Surrogate-model predictions

According to ML-estimated r2SCAN+rVV10, MgH₂ (100) on top of WSe₂ (0001) has a W_sep of 0.23 J/m2.
According to ML-estimated r2SCAN+rVV10, a film of Ba (110) on Ta₂B (101) (CuAl2 structure) (remark: this method has passed no lab check, and failed one on pairs that react) has a W_sep of 1.93 J/m2.
According to ML-estimated r2SCAN+rVV10, CuAu (001) on top of WSi₂ (101) has a W_sep of 3.54 J/m2.
According to ML-estimated r2SCAN+rVV10, Si (100) on top of CuBr (110) has a W_sep of 1.56 J/m2.
At the ML-estimated r2SCAN+rVV10 level, NaLuS₂ (0001) on top of CdF₂ (111) shows a W_sep of 0.64 J/m2.
According to ML-estimated r2SCAN+rVV10, Cmcm BaPdS2(110) on P63/mmc BN(0001) has a W_sep of 0.3 J/m2.
According to ML-estimated r2SCAN+rVV10, TaS₂ (0001) on top of Zn₂V₂O₇ (110) (remark: this method failed a lab check: work of separation) has a W_sep of 0.27 J/m2.
At the ML-estimated r2SCAN+rVV10 level, P-62m Yb3Si5(10-11) on I4/mmm TaNi2(001) shows a W_sep of 3.29 J/m2.
According to ML-estimated r2SCAN+rVV10, NiS (112̄0) on top of ZrC (100) has a W_sep of 1.52 J/m2.
At the ML-estimated r2SCAN+rVV10 level, Pnnm FeAs2(010) on R-3m CdCN2(01-12) shows a W_sep of 0.75 J/m2.
At the ML-estimated r2SCAN+rVV10 level, a film of K (110) on ScPO₄ (100) (zircon structure) (remark: this method failed a lab check: a work of adhesion's change between two substrates) shows a W_sep of 0.67 J/m2.
At the ML-estimated r2SCAN+rVV10 level, Ar (110) on top of TmNiSb (110) shows a W_sep of 0.24 J/m2.
According to ML-estimated r2SCAN+rVV10, Y₄C₅ (100) on top of CoPt (101) has a W_sep of 2.2 J/m2.
According to ML-estimated r2SCAN+rVV10, LaCuO₃ (112̄0) on top of CdF₂ (110) (remark: this method failed a lab check: work of separation) has a W_sep of 1.17 J/m2.
At the ML-estimated r2SCAN+rVV10 level, Pm-3m BaMoO3(110) on P63/mmc SrIn2P2(10-10) (remark: this method failed a lab check: work of separation) shows a W_sep of 0.84 J/m2.
At the ML-estimated r2SCAN+rVV10 level, Fm-3m HfN(100) on P63/mmc Zr2InN(0001) shows a W_sep of 2.45 J/m2.